# Values estimated by a neural network for known or invented materials (not calculations)

UN (R-3m)
functional: ML-r2SCAN
bulk modulus B_0: 183 GPa

Co4LiGe3 (Im-3m)
functional: ML-r2SCAN
bulk modulus B_0: 171 GPa

WCo2Zn (P-43m)
functional: ML-r2SCAN
bulk modulus B_0: 218 GPa

Ga8Nb7SbO32 (Cm)
functional: ML-r2SCAN
bulk modulus B_0: 159 GPa

PtBeSe3 (Pm)
functional: ML-r²SCAN+rVV10
bulk modulus B_0: 49.6 GPa

BeZnGa2B2Se8 (I-4)
functional: ML-r²SCAN+rVV10
bulk modulus B_0: 63 GPa

Mg3LaN3 (C2/m)
functional: ML-r2SCAN
bulk modulus B_0: 115 GPa

RaMgTe2 (P63mc)
functional: ML-r²SCAN+rVV10
bulk modulus B_0: 30.3 GPa